A fitted model's guesses for possibly hypothetical materials

Mn5SiSbP (space group No. 123) by ML-r2SCAN+rVV10 => Fermi-level spin polarization magnitude 1.0 %
Sr2Mn4GeP3 (space group P4mm) by ML-r2SCAN => Fermi-level spin polarization magnitude 1.0 %
Co2ZrIn (space group No. 51) by ML-r2SCAN => Fermi-level spin polarization magnitude 0.7 %
FeMn3Ge4 (space group No. 6) by ML-PBEsol => Fermi-level spin polarization magnitude 30.2 %
Ta2Cr7VAs6S2 (space group No. 2) by ML-PBEsol => Fermi-level spin polarization magnitude 0.8 %
MnAuRh2 (space group Pmmn) by ML-r2SCAN => Fermi-level spin polarization magnitude 0.2 %
CaRuBi (space group No. 139) by ML-r2SCAN+rVV10 => Fermi-level spin polarization magnitude 3.4 %
ordered Mg0.375Zn2.625Mn (space group No. 187) by ML-r2SCAN+rVV10 => Fermi-level spin polarization magnitude 1.3 %